KLaSiO₄ (Pnma) by ML-r2SCAN -> shear modulus 37.3 GPa
Np₂O₂BrCl (P4mm) by ML-r2SCAN -> hole mass 12.5 m_e
hexagonal CdSe(0001)A/Na₂S(111) interface by ML-r²SCAN+rVV10 (remark: this method failed a lab check) -> work of separation 0.65 J/m²
bilayer YI3 by ML-r²SCAN+rVV10 (remark: this method failed a lab check) -> work of separation 0.171 J/m²
single-layer MoTe₂ in contact with HfTe₂ by ML-r²SCAN+rVV10 with HSE06 band edges (remark: this method failed a lab check) -> electron barrier 1.10 eV
CaZn₄In (F-43m) by ML-r2SCAN -> bulk modulus 60 GPa
NdTaBi2SeO10 (Ccce) by ML-r2SCAN -> electronic permittivity by r2SCAN 5.35
Na₄Mn₂Si₃O₁₀ (C2/c), substitutional Mg impurity at the O site by ML-r²SCAN with HSE06 band edges (remark: further charges may be stable) -> transition level above valence band (+1/0) 2.70 eV
LuS(100)/NaF(100) interface by ML-r²SCAN+rVV10 with HSE06 band edges (remark: this method failed a lab check) -> electron barrier 0.85 eV
Sr₂UNpS₆ (P2₁/c), (10-1) slab by ML-r²SCAN+rVV10 -> surface energy 0.78 J/m2
a-SiO₂/(Ti,Na)Ox/a-HfO₂ (Ti:Na = 75:25 in the interlayer) by ML-r2SCAN (remark: a learned potential made the glass; this method failed a lab check; the HfO2 is largely crystalline) -> threshold shift -0.597 V
CoAl on Si(001) by ML-r²SCAN with HSE06 band edges (remark: this method failed a lab check) -> electron barrier 0.51 eV